# Properties predicted by machine learning for known or invented materials

When Ta with Cl in solid solution (550 K) is calculated with ML-r²SCAN, the grain-boundary segregation free energy ΔG_seg is -1.94 eV.

We ran ML-r²SCAN on V in hcp Co at 700 K and found that its grain-boundary segregation free energy ΔG_seg is -0.16 eV.

We ran ML-r²SCAN on Pd with Ru in solid solution (500 K) and found that its grain-boundary segregation free energy ΔG_seg is -0.17 eV.

When Ni with N in solid solution (700 K) is calculated with ML-r²SCAN, the grain-boundary segregation free energy ΔG_seg is -0.83 eV.

We ran ML-r²SCAN on W with S in solid solution (450 K) and found that its grain-boundary segregation free energy ΔG_seg is -2.94 eV.

When O in Cu at 650 K is calculated with ML-r²SCAN, the grain-boundary segregation free energy ΔG_seg is -0.83 eV.

We ran ML-r²SCAN on Pd with Cd in solid solution (600 K) and found that its grain-boundary segregation free energy ΔG_seg is -0.15 eV.

We ran ML-r²SCAN on Ni with K in solid solution (700 K) and found that its grain-boundary segregation free energy ΔG_seg is -1.99 eV.